crystal	method	remark	barrier height ΦBn [eV]
YRh5 on ZnO(0001)	ML-r2SCAN with HSE06 band edges	this method failed a lab check	-0.42
NbC/ZnSe(001) Schottky contact	ML-r2SCAN with HSE06 band edges	this method failed a lab check	0.92
YZn/AlGaN2(10-10) Schottky contact	ML-r2SCAN with HSE06 band edges	this method failed a lab check	1.76
Gd5Si3/ZnO(0001) Schottky contact	ML-r2SCAN with HSE06 band edges	this method failed a lab check; 4f levels left out	-0.56
ScRh3/β-Ga2O3(100) Schottky contact	ML-r2SCAN with HSE06 band edges	this method failed a lab check	0.23
VB2 on BeTe(110)	ML-r2SCAN with HSE06 band edges	this method failed a lab check	1.65
CaGe/CdTe(001) Schottky contact	ML-r2SCAN with HSE06 band edges	this method failed a lab check	-0.14
ZrNi3/AlN(0001) Schottky contact	ML-r2SCAN with HSE06 band edges	this method failed a lab check	3.01